# Output of a DFT surrogate for possibly hypothetical materials (not calculations)

ZrTiTe<sub>4</sub> in P2/m, no. 10 by ML-r2SCAN => longitudinal speed of sound 2.95 km s⁻¹
NbAs<sub>2</sub> (20-1) [C2/m]/Ni<sub>3</sub>Se<sub>2</sub> (10-11) [R32] stack by ML-r2SCAN+rVV10 => contact potential difference 0.48 eV
B<sub>2</sub>Y<sub>2</sub>AlV<sub>2</sub>O<sub>10</sub> in I4/mmm, no. 139 by ML-r2SCAN => energy change from FM to the most stable non-FM ordering -24 meV per magnetic atom
Y4Ag2Zn3 in C2/m by ML-r2SCAN => characteristic Debye temperature Θ 254 K
BiAg<sub>3</sub> in Pm, no. 6 by ML-r2SCAN+rVV10 => characteristic Debye temperature Θ 155 K
Na2H2SiNb4O14 in P-1 by ML-r2SCAN => estimated minimum vertical gap between the valence and conduction bands 3.44 eV
RbNa2As in Pmmn by ML-HSE06 => estimated E<sub>gap</sub> with SO coupling 0.62 eV
Zn<sub>2</sub>Al<sub>2</sub>PN<sub>5</sub> in Pc, no. 7 by ML-r2SCAN+rVV10 => average volume per atom 10.3 Å3/atom
C<sub>14</sub>H<sub>12</sub>Co<sub>3</sub>Ta<sub>2</sub>O<sub>12</sub> in P-1, no. 2 by ML-r2SCAN+rVV10 => longitudinal speed of sound 4.01 km s⁻¹
SrNiReO6 in P-31c by ML-r2SCAN+U shifted to the HSE06 gap => estimated absorption onset relative to the band gap 0.082 eV
Sr<sub>3</sub>Pt<sub>2</sub>Ag<sub>2</sub>Zn<sub>4</sub> in P-3m1, no. 164 by ML-r2SCAN => CIE 1976 lightness 80.4
NbCoNiZn in F-43m, no. 216 by ML-r2SCAN => DOS at E<sub>F</sub> 0.215 per eV per atom
Ca<sub>2</sub>MnSbO<sub>6</sub> in P2<sub>1</sub>/c, no. 14 by ML-r2SCAN+U => phonon cutoff frequency 732 cm⁻¹
Hf<sub>4</sub>Si<sub>3</sub>CO<sub>16</sub> in P1, no. 1 by ML-r2SCAN shifted to the HSE06 gap => limiting efficiency of a 0.5-micrometre-thick solar cell based on the direct absorption spectrum 0.0 %
Yb<sub>2</sub>Pb<sub>2</sub>O<sub>7</sub> in Fd-3m, no. 227, 300 K by ML-r2SCAN => lattice contribution to the thermal conductivity with 100 nm grains 2.56 W/mK
Y<sub>9</sub>Sc<sub>3</sub>Ga<sub>4</sub>O<sub>24</sub> in P1, no. 1 by ML-r2SCAN => highest infrared intensity among the vibrational modes 3098 km/mol
SrIrO3 in P-1 by ML-r2SCAN => average sound velocity 2.69 km s⁻¹
Ca2Ho2Zn10Sn5Rh3 in P4mm by ML-r2SCAN => average interband ε₂ between 800 and 2500 nm 32.6
Ba<sub>3</sub>Mg<sub>5</sub>Te<sub>2</sub>Se<sub>3</sub>S<sub>3</sub> in P-1, no. 2 by ML-r2SCAN+rVV10 and r2SCAN => e⁻ polaron binding energy 52 meV
Al<sub>x</sub>Ga<sub>1−x</sub>As (x = 0.8125)–In<sub>x</sub>Al<sub>1−x</sub>As (x = 0.25) heterointerface (substrate: AlAs(001)) by ML-HSE06 with spin–orbit coupling => estimated E<sub>g</sub>(first layer) 1.98 eV
Li<sub>6</sub>Mn<sub>5</sub>N<sub>2</sub> in Pmmn, no. 59 by ML-r2SCAN => rms Fermi velocity ⟨v_F²⟩^(1/2) 2.60 ×10⁵ m/s
TlYPdTe<sub>2</sub>S in Cmcm, no. 63 by ML-r2SCAN+rVV10 and r2SCAN => e⁻ polaron binding energy 19 meV
Ac2Rh3Si5 in Ibam by ML-r2SCAN => average volume per atom 18.4 Å3/atom
Sb<sub>3</sub>Co<sub>4</sub>Cd<sub>7</sub>Si in Fm-3m, no. 225 by ML-r2SCAN => maximum local magnetic moment 1.09 μB